Values estimated by a neural network for possibly hypothetical materials.

When one gadolinium and one germanium atom with their lattice sites swapped in Gd$_{2}$InGe$_{2}$ in P4/mbm, no. 127 (charge: 0) is calculated with ML-DFT-r2SCAN, the energy cost of swapping two nearby atoms is 3.50 eV. We ran ML-r2SCAN+rVV10 on one cerium and one silver atom with their lattice sites swapped in Ce$_{3}$AgGeS$_{7}$ in P6$_{3}$, no. 173 (charge: 0) and found that its energy cost of swapping two nearby atoms is 2.40 eV. When one gallium and one cadmium atom with their lattice sites swapped in CdGa$_{2}$Te$_{4}$ (cadmium gallium telluride) in I$\bar{4}$, no. 82 (charge: 0) is calculated with ML-r2SCAN+rVV10, the energy cost of swapping two nearby atoms is 0.38 eV. When Ru and B on each other's sites in ScCo2RuB2 in Cmmm (charge: 0) is calculated with ML-DFT-r2SCAN, the energy cost of swapping two nearby atoms is 2.18 eV. When Al and Ga on each other's sites in GaAl3As4 in P-43m (charge: 0) is calculated with ML-DFT-r2SCAN, the energy cost of swapping two nearby atoms is -0.05 eV. When Ni and Ag on each other's sites in Ni4Ag4AsP3 in P-43m (charge: 0) is calculated with ML-DFT-r2SCAN, the energy cost of swapping two nearby atoms is 0.53 eV. When one polonium and one rubidium atom with their lattice sites swapped in Rb$_{2}$Po$_{5}$ in P$\bar{4}$m2, no. 115 (charge: 0) is calculated with ML-DFT-r2SCAN, the energy cost of swapping two nearby atoms is 1.46 eV. We ran ML-DFT-r2SCAN on one silicon and one ruthenium atom with their lattice sites swapped in RuSiO$_{4}$ in I4$_{1}$md, no. 109 (charge: 0) and found that its energy cost of swapping two nearby atoms is 0.86 eV. When one copper and one gallium atom with their lattice sites swapped in weberite Na$_{2}$CuGaF$_{7}$ (charge: 0) is calculated with ML-DFT-r2SCAN, the energy cost of swapping two nearby atoms is 0.45 eV. When Er/Pm site exchange in monoclinic Tl3Pm2ErSe6 in No. 12 (charge: 0) is calculated with ML-r2SCAN+rVV10, the energy cost of swapping two nearby atoms is -0.01 eV. We ran ML-DFT-r2SCAN on one carbon and one nitrogen atom with their lattice sites swapped in MgCN$_{2}$ (magnesium cyanamide) in R$\bar{3}$m, no. 166 (charge: 0) and found that its energy cost of swapping two nearby atoms is 3.24 eV. We ran ML-DFT-r2SCAN on Nb and Se on each other's sites in Nb3CdHg4Se6 in Pm-3n (charge: 0) and found that its energy cost of swapping two nearby atoms is 4.02 eV. We ran ML-DFT-r2SCAN on one silicon and one titanium atom with their lattice sites swapped in Ru$_{2}$TiSi in Fm$\bar{3}$m, no. 225 (charge: 0) and found that its energy cost of swapping two nearby atoms is 2.02 eV. When Ni and Sn on each other's sites in NiSn in P63/mmc (charge: 0) is calculated with ML-DFT-r2SCAN, the energy cost of swapping two nearby atoms is 3.17 eV. We ran ML-DFT-r2SCAN on one lithium and one magnesium atom with their lattice sites swapped in LiMg$_{2}$Tl in Fm$\bar{3}$m, no. 225 (charge: 0) and found that its energy cost of swapping two nearby atoms is 0.11 eV. When one sulfur and one selenium atom with their lattice sites swapped in Bi$_{2}$Se$_{2}$S in R$\bar{3}$m, no. 166 (charge: 0) is calculated with ML-r2SCAN+rVV10, the energy cost of swapping two nearby atoms is 0.11 eV. When one nitrogen and one oxygen atom with their lattice sites swapped in Y$_{2}$ON$_{2}$ in P1, no. 1 (charge: 0) is calculated with ML-DFT-r2SCAN, the energy cost of swapping two nearby atoms is 0.39 eV. When one indium and one manganese atom with their lattice sites swapped in Mn$_{4}$In$_{11}$ in P$\bar{1}$, no. 2 (charge: 0) is calculated with ML-DFT-r2SCAN, the energy cost of swapping two nearby atoms is 0.76 eV. We ran ML-DFT-r2SCAN on one arsenic and one scandium atom with their lattice sites swapped in ScAsP in Pnma, no. 62 (charge: 0) and found that its energy cost of swapping two nearby atoms is 3.12 eV. When one gallium and one gold atom with their lattice sites swapped in Zr$_{2}$AuGa$_{3}$ in Cm, no. 8 (charge: 0) is calculated with ML-DFT-r2SCAN, the energy cost of swapping two nearby atoms is 0.11 eV. We ran ML-DFT-r2SCAN on one silicon and one yttrium atom with their lattice sites swapped in YSi (yttrium monosilicide) in Cmcm, no. 63 (charge: 0) and found that its energy cost of swapping two nearby atoms is 5.92 eV. When Sr and Cu on each other's sites in SrCu2O3 in Pmmn (charge: 0) is calculated with ML-DFT-r2SCAN, the energy cost of swapping two nearby atoms is 2.25 eV. We ran ML-DFT-r2SCAN on one silver and one mercury atom with their lattice sites swapped in Ag$_{2}$HgSiS$_{4}$ in Pc, no. 7 (charge: 0) and found that its energy cost of swapping two nearby atoms is 0.24 eV. When one carbon and one tin atom with their lattice sites swapped in SnC (tin carbide) in F$\bar{4}$3m, no. 216 (charge: 0) is calculated with ML-DFT-r2SCAN, the energy cost of swapping two nearby atoms is 5.37 eV. When In and W on each other's sites in In2W3O12 in Pbcn (charge: 0) is calculated with ML-DFT-r2SCAN, the energy cost of swapping two nearby atoms is 4.91 eV. We ran ML-DFT-r2SCAN on one rhodium and one palladium atom with their lattice sites swapped in PdRh$_{2}$ in Pnma, no. 62 (charge: 0) and found that its energy cost of swapping two nearby atoms is 0.01 eV. We ran ML-DFT-r2SCAN on Zr/Gd site exchange in orthorhombic GdZrO4 in No. 55 (charge: 0) and found that its energy cost of swapping two nearby atoms is 0.87 eV. We ran ML-r2SCAN+U on Mn and Cr on each other's sites in MnCr2TeO7 in P-1 (charge: 0) and found that its energy cost of swapping two nearby atoms is 0.55 eV. We ran ML-DFT-r2SCAN on one cobalt and one aluminum atom with their lattice sites swapped in Co$_{5}$Al$_{4}$Ge in P4/mmm, no. 123 (charge: 0) and found that its energy cost of swapping two nearby atoms is 1.83 eV. When Te and Hf on each other's sites in HfTe in P-6m2 (charge: 0) is calculated with ML-DFT-r2SCAN, the energy cost of swapping two nearby atoms is 5.45 eV. We ran ML-DFT-r2SCAN on one copper and one barium atom with their lattice sites swapped in Ba$_{3}$Cu$_{2}$O$_{5}$ in I4$_{1}$/acd, no. 142 (charge: 0) and found that its energy cost of swapping two nearby atoms is 3.46 eV. When Hg and Zn on each other's sites in Zn8CdHg7S16 in P1 (charge: 0) is calculated with ML-DFT-r2SCAN, the energy cost of swapping two nearby atoms is -0.05 eV.